Q: What does ML-r²SCAN with HSE06 band edges give for H at an interstitial site (Hᵢ) in YAgMgF₆ in P4₂nm, No. 102 (defect formation energy minimized over growth conditions) (remark: further charges may be stable)?
A: The formation energy (E_F = E_g/2) is 2.13 eV.

Q: What does ML-r²SCAN+rVV10 give for the Al (100)–single-layer SnSe₂ interface?
A: The unrelaxed separation energy per unit area is 5.86 J m-2.

Q: What does ML-r²SCAN give for ordered Sr₁.₂₅Ca₀.₇₅Ge in Pm, No. 6?
A: The optical dielectric constant is 12.7.

Q: What does ML-HSE06 give for LiGaSnSiN₄ in I4̄, No. 82?
A: The estimated band-gap energy is 3.29 eV.

Q: What does ML-r²SCAN+U give for CrMnMoO₇ in P1̄, No. 2?
A: The effective mass of electrons is 11.9 m₀.

Task: estimate the ML-HSE06 result for Rb2Sr3Mg7Sn2As10 in Pc.
Answer: estimated band-gap energy 1.17 eV

Task: estimate the ML-r²SCAN with HSE06's shift result for amorphous Si41Al33Cu26 oxide (remark: a learned potential made the glass; this method failed a lab check).
Answer: estimated Tauc band gap 4.43 eV

Task: estimate the ML-r²SCAN+rVV10 result for MgSr₃Se₄ in Cmmm, No. 65.
Answer: shear modulus G 30.4 GPa

Q: What does ML-r²SCAN with hybrid band edges give for the a-SrO–3C-SiC interface (remark: a learned potential made the glass; this method failed a lab check)?
A: The conduction-edge offset (SrO relative to 3C-SiC) is 1.71 eV.

Task: estimate the ML-r²SCAN result for Sb in Cu at 400 K.
Answer: grain-boundary segregation free energy ΔG_seg -0.75 eV

Task: estimate the ML-r²SCAN+rVV10 with HSE06 band edges result for Te vacancy in Li8MgZn3Ge4Te16 in Amm2 (in the growth that favours it most) (remark: further charges may be stable).
Answer: formation energy (E_F = E_g/2) 1.52 eV

Q: What does ML-r²SCAN give for Ra₃Hf₃As₄P₂O₂₄ in I4̄m2, No. 119 (remark: without LO-TO splitting)?
A: The highest Γ-point phonon frequency is 1086 cm-1.

Task: estimate the ML-r²SCAN+U result for Mn2GaCrO6 in P1.
Answer: E_f -2.11 eV per atom

Q: What does ML-r²SCAN give for MoO(I₂O₇) in Pnma, No. 62?
A: The effective mass of a hole (m*_h) is 3.5 m₀.

Task: estimate the ML-r²SCAN and r²SCAN+rVV10 result for C12H8N2O4Pd in P21/c.
Answer: static dielectric constant ε_0 4.29

Q: What does ML-r²SCANh give for Gd₂Pt₂O₇ in Fd3̄m, No. 227?
A: The optical dielectric constant is 6.08.